# Values estimated by a neural network for real and hypothetical materials

When Ti3Cu2RhGa3 in P-62m is calculated with ML-DFT (r2SCAN), the plasma frequency is 2.11 eV.
We ran ML-r2SCAN+rVV10 on 1L HfSe2 on an Y(0001) electrode and found that its unrelaxed work of separation is 2.13 J/m².
We ran ML-r2SCAN+rVV10 on the (010) surface of Te2UO7 in Pmn21 and found that its surface energy is 0.46 J/m².
We ran ML-DFT (r2SCAN) on KSr3Al8 in R3m and found that its bulk modulus is 48.3 GPa.
When La3Y6ScGe9Pt2 in Cmcm is calculated with ML-DFT (r2SCAN), the formation energy is -1.05 eV per atom.
When ordered K1.8Rb1.2BiO4 in P-1 is calculated with ML-DFT (r2SCAN), the formation energy is -1.40 eV per atom.
When the junction between In0.4375Ga0.5625As0.6875Sb0.3125 and AlAsSb (43.75% Sb), pseudomorphic on AlSb(001) is calculated with ML-HSE06 + spin-orbit coupling (remark: this method failed a lab check), the hole barrier from the first layer into the second is 0.33 eV.
When a neutral O vacancy in TiZr7O16 in Immm (O-rich) is calculated with ML-DFT (r2SCAN), the formation energy is 5.77 eV.
When Er2TcIrO3 in P-6 is calculated with ML-PBEsol + spin-orbit coupling, the resistivity at 300 K is 38.6 μΩ cm.
When the (10-14) surface of PrScB2P6N14 in R3 is calculated with ML-DFT (r2SCAN) (remark: 4f levels left out), the ionization potential is 5.52 eV.
When ZnU2O6 in P321 is calculated with ML-hybrid DFT (HSE06), the predicted band gap is 3.65 eV.
When the junction between BaTiO3 and YScO3, pseudomorphic on SrZr0.5Sn0.5O3(001) is calculated with an ML model of a dielectric-dependent hybrid + spin-orbit coupling (remark: this method failed a lab check), the hole barrier from the first layer into the second is 0.31 eV.
We ran ML-r2SCAN+rVV10 on amorphous W61Si18H21 at 2.373 g/cm³ (remark: a learned potential made the glass) and found that its formation energy is 0.37 eV/atom.
We ran ML-r2SCAN+rVV10 with HSE06 band edges on 1L α-In2Se3 (tetrahedral In down) on a TiS2 electrode (remark: this method failed a lab check) and found that its electron barrier is 1.35 eV.
We ran ML-RPBE on the (001) surface of FeGa5 in I4/mcm and found that its adsorption energy of C by RPBE is 2.95 eV.
When non-crystalline As37Te36Zn27 is calculated with ML-DFT (r2SCAN) (remark: a learned potential made the glass), the static dielectric constant is 18.4.
We ran ML-DFT (r2SCAN) on Ra3ZnTiWO9 in P63mc (300 K) and found that its isotopically pure lattice thermal conductivity is 2.22 W/(m K).
We ran ML-RPBE on the Pd4Hf6Mo6Ge2C9 (001) surface in C2/m and found that its adsorption energy of CO by RPBE is -0.74 eV.
When the V_O defect in Cu2Mo3O8 in P63mc is calculated with ML-hybrid DFT (HSE06) (remark: further charges may be stable), the transition level above valence band (+1/0) is 0.84 eV.
When La3ZrNi7SnO18 in P-1 is calculated with ML-hybrid DFT (HSE06), the predicted band gap is 1.61 eV.
We ran ML-r2SCAN+rVV10 with HSE06 band edges on P21/m V2O5(001) on R-3c Al2O3(0001) and found that its valence offset (film less substrate) is -1.50 eV.
When Ca2CH in P-3m1 is calculated with ML-DFT (r2SCAN), the resistivity at 300 K is 26.4 μΩ cm.
When Ni(111) on LaScO3(010) (orthorhombic perovskite structure) is calculated with ML-r2SCAN+rVV10 (remark: this method failed a lab check), the work of separation is 1.55 J/m².
We ran ML-r2SCAN+rVV10 on orthorhombic Sr3Sn2O7(100) grown on hexagonal BaAgSb(11-20) (remark: this method failed a lab check) and found that its work of separation is 0.63 J/m².